Estimates for ideal, clean interfaces

compound	theory	remark	work of separation [J/m²]
hexagonal Si$_{3}$N$_{4}$ (0001)/hexagonal MgTe (10$\bar{1}$0)	ML-r²SCAN+rVV10	-	1.62
tetragonal CdZnTe$_{2}$ (112) [zincblende (110)]/tetragonal AgAlSe$_{2}$ (101)	ML-r²SCAN+rVV10	-	0.53
cubic Ti$_{2}$C (110)/cubic TiCoSb (110)	ML-r²SCAN+rVV10	this method failed a lab check: work of separation	3.08
hexagonal LiPd (10$\bar{1}$1)/rhombohedral Al$_{4}$C$_{3}$ (0001)	ML-r²SCAN+rVV10	this method failed a lab check: work of separation	1.57
P4/nmm SrTiN2(001) on R-3m CaGa2As2(10-14)	ML-r²SCAN+rVV10	-	1.08
Fm-3m Na2Te(110) on F-43m BN(110)	ML-r²SCAN+rVV10	-	0.52
cubic ZnS (110)/tetragonal NiSi$_{3}$P$_{4}$ (101)	ML-r²SCAN+rVV10	-	0.91
Ga-terminated 211 MAX-type Ti$_{2}$GaC (0001) with a Tl (0001) overlayer	ML-r²SCAN+rVV10	this method has passed no lab check, and failed one on pairs that react	1.15